Formula & Space group & Theory & Electron effective mass [m_e] \\
\hline
GaSm$_3$O$_6$ & Cmc2$_1$, no. 36 & ML-r2SCAN & 0.51 \\
C$_8$H$_8$CaF$_6$N$_4$Sb & P-1, no. 2 & ML-r2SCAN+rVV10 & 7.1 \\
SnCd$_2$Cs$_4$GeCl$_{12}$ & R-3, no. 148 & ML-r2SCAN+rVV10 & 0.43 \\
ThCaRb$_2$Te$_4$ & P2/m, no. 10 & ML-r2SCAN+rVV10 & 0.69 \\
SnCa$_2$O$_4$ & Pbam, no. 55 & ML-r2SCAN+U & 0.40 \\
AcBiNa2F8 & Pmmm & ML-r2SCAN & 1.27 \\
Ca$_{12}$Mg$_2$As$_4$Ir$_3$I$_{31}$ & P2$_1$/c, no. 14 & ML-r2SCAN+rVV10 & 3.2 \\
Na3PaS8 & I-42m & ML-r2SCAN+rVV10 & 13.3 \\
GdCu$_3$O$_6$H$_6$Br$_3$ & P-3m1, no. 164 & ML-r2SCAN & 16.6 \\
Li2ZnS2 & P3m1 & ML-r2SCAN & 0.29 \\
Cr$_2$H$_{25}$C$_3$S$_4$N$_{13}$O$_{22}$ & P-1, no. 2 & ML-r2SCAN & 26.0 \\
MgPAs & P2$_1$3, no. 198 & ML-r2SCAN & 0.67 \\
Ca$_4$As$_2$IBr & Pnma, no. 62 & ML-r2SCAN+rVV10 & 0.59 \\
Ag3VTe4 & Pmn21 & ML-r2SCAN & 2.34 \\
C$_2$H$_8$B$_2$Cl$_6$NaNO & Cmcm, no. 63 & ML-r2SCAN+rVV10 & 1.58 \\
CuGa$_4$AlO$_8$ & Pmmn, no. 59 & ML-r2SCAN & 0.35 \\